Surrogate-model predictions

When TaO₂(101) deposited on Ta₂Ni(211) is calculated with estimated r2SCAN+rVV10, the interface separation energy is 3.22 J/m2. When P6/mmm AlB2(0001) on P63/mmc Hf(0001) is calculated with estimated r2SCAN+rVV10, the interface separation energy is 5.83 J/m2. We ran estimated r2SCAN+rVV10 on LaNi₂(100) deposited on NbGa₃(001) and found that its interface separation energy is 3.12 J/m2. When LaTe(100) deposited on Ta₅B₆(010) is calculated with estimated r2SCAN+rVV10, the interface separation energy is 2.43 J/m2. When DyH₂(110) deposited on TaSe₃(102̄) is calculated with estimated r2SCAN+rVV10, the interface separation energy is 1.5 J/m2. We ran estimated r2SCAN+rVV10 on a Re(0001)/Sr-terminated SrMoO₃(001) stack (remark: this method has passed no lab check, and failed one on pairs that react) and found that its work of interfacial separation per unit area is 1.33 J/m2. When Pd₇Se₄(010) deposited on MgS(100) is calculated with estimated r2SCAN+rVV10 (remark: this method failed a lab check: work of separation), the interface separation energy is 0.87 J/m2. We ran estimated r2SCAN+rVV10 on Au(111) on B-ended AlB2(0001) (aluminium diboride structure) (remark: this method has passed no lab check, and failed one on pairs that react) and found that its work of interfacial separation per unit area is 2.09 J/m2. We ran estimated r2SCAN+rVV10 on Sm₂O₂Te(103) deposited on BaSnO₃(110) and found that its interface separation energy is 1.54 J/m2. When Al(100) deposited on OsSi(110) is calculated with estimated r2SCAN+rVV10 (remark: this method failed a lab check: work of separation), the interface separation energy is 3.33 J/m2. We ran estimated r2SCAN+rVV10 on K₂SO₄(001) deposited on NaI(100) and found that its interface separation energy is 0.24 J/m2. When Ca₂GeO₄(100) deposited on Ba₂HfS₄(110) is calculated with estimated r2SCAN+rVV10, the interface separation energy is 0.57 J/m2. We ran estimated r2SCAN+rVV10 on rhombohedral CuAlO₂(011̄2) deposited on LaOCl(001) and found that its interface separation energy is 0.43 J/m2. When ZrB₂(101̄1) deposited on HfN(100) is calculated with estimated r2SCAN+rVV10, the interface separation energy is 2.46 J/m2. We ran estimated r2SCAN+rVV10 on ZrW₂(110) deposited on LiNbO₃(112̄0) (remark: this method failed a lab check: work of separation) and found that its interface separation energy is 2.85 J/m2. When Pm-3m Sc3InN(110) on I4/mmm Hf3Te2(001) is calculated with estimated r2SCAN+rVV10, the interface separation energy is 1.22 J/m2. When ZrH₂(101) deposited on ZnCl₂(110) is calculated with estimated r2SCAN+rVV10 (remark: this method failed a lab check: work of separation), the interface separation energy is 0.89 J/m2. When PdGe(011) deposited on MgNb₂O₆(100) is calculated with estimated r2SCAN+rVV10 (remark: this method failed a lab check: work of separation), the interface separation energy is 1.02 J/m2. When P-3m1 MgBe2N2(10-11) on P-6m2 InSe(0001) is calculated with estimated r2SCAN+rVV10, the interface separation energy is 0.33 J/m2. We ran estimated r2SCAN+rVV10 on ScSe(100) deposited on CuAl(001) and found that its interface separation energy is 1.63 J/m2. When Sc(0001) on Ni2B(112) (CuAl2 structure) is calculated with estimated r2SCAN+rVV10 (remark: this method has passed no lab check, and failed one on pairs that react), the work of interfacial separation per unit area is 4.26 J/m2. We ran estimated r2SCAN+rVV10 on Bi(0001) deposited on 4H SiC(101̄0) (remark: this method failed a lab check: work of separation) and found that its interface separation energy is 1.23 J/m2. We ran estimated r2SCAN+rVV10 on NaYS₂(101̄4) deposited on ZrOS(110) and found that its interface separation energy is 0.9 J/m2. We ran estimated r2SCAN+rVV10 on VTc(110) deposited on Ni₃B(010) and found that its interface separation energy is 5.17 J/m2.